Estimated by a model fitted to DFT

formula, symmetry, system, theory, long-range migration barrier [eV]
GaAs, F-43m, "mobile interstitial Ge in charge state +1, zinc-blende", surrogate r2SCAN, 0.83